Neural-network predictions for real and hypothetical materials (not first-principles results):

Cu3La2RhSn4 [P-4m2, No. 115] by ML-r²SCAN => ε2 at 3 eV excluding the intraband (Drude) term 10.9
LiPr2Zn4Pd3 [R3m] by ML-r²SCAN => ε2 at 3 eV excluding the intraband (Drude) term 9.3
C3STa4 [P63/mmc, No. 194] by ML-r²SCAN => ε2 at 3 eV excluding the intraband (Drude) term 10.2
W2FeB3 [P-3m1] by ML-r²SCAN => ε2 at 3 eV excluding the intraband (Drude) term 15.0
AlCHf2 [P-3m1, No. 164] by ML-r²SCAN => ε2 at 3 eV excluding the intraband (Drude) term 13.0
Al2Mg2MoV [Pmma, No. 51] by ML-r²SCAN => ε2 at 3 eV excluding the intraband (Drude) term 18.5
CuNi3Sb4Sr2 [P-4m2, No. 115] by ML-r²SCAN => ε2 at 3 eV excluding the intraband (Drude) term 9.9
As2Nb3SiTi3 [P-62m, No. 189] by ML-r²SCAN => ε2 at 3 eV excluding the intraband (Drude) term 14.6
ScRe3 [Pmmn] by ML-r²SCAN => ε2 at 3 eV excluding the intraband (Drude) term 22.3
CoAuSi2 [P-3m1] by ML-r²SCAN => ε2 at 3 eV excluding the intraband (Drude) term 11.4
La5NiAl2 [P-1] by ML-r²SCAN => ε2 at 3 eV excluding the intraband (Drude) term 11.1
AuLaNiSi2 [P1, No. 1] by ML-r²SCAN => ε2 at 3 eV excluding the intraband (Drude) term 12.4
Al16La2Pt9 [Immm, No. 71] by ML-r²SCAN => ε2 at 3 eV excluding the intraband (Drude) term 12.0
Ca5Zr5Ag3Bi10Au2 [Amm2] by ML-r²SCAN => ε2 at 3 eV excluding the intraband (Drude) term 15.9
Sr2Zr [Ccce, No. 68] by ML-r²SCAN => ε2 at 3 eV excluding the intraband (Drude) term 5.57
AlLa2Mg2RhTe2 [I4/mmm, No. 139] by ML-r²SCAN => ε2 at 3 eV excluding the intraband (Drude) term 11.1
N9VWY6 [P-42m, No. 111] by ML-r²SCAN => ε2 at 3 eV excluding the intraband (Drude) term 4.68
C3LuPtTi4 [Cmcm, No. 63] by ML-r²SCAN => ε2 at 3 eV excluding the intraband (Drude) term 13.9
Co2Ge2Zn [P4/mbm, No. 127] by ML-r²SCAN => ε2 at 3 eV excluding the intraband (Drude) term 13.0
SrRhAgSb2 [P4/nmm] by ML-r2SCAN+rVV10 => ε2 at 3 eV excluding the intraband (Drude) term 9.0
ZnFe2GePd8 [Cmcm] by ML-r²SCAN => ε2 at 3 eV excluding the intraband (Drude) term 13.1
AlCInZr2 [P4/mmm, No. 123] by ML-r²SCAN => ε2 at 3 eV excluding the intraband (Drude) term 19.5
Ge2LaNi2 [P4/nmm, No. 129] by ML-r²SCAN => ε2 at 3 eV excluding the intraband (Drude) term 9.5
Au4GeMg5 [P4/mmm, No. 123] by ML-r²SCAN => ε2 at 3 eV excluding the intraband (Drude) term 3.57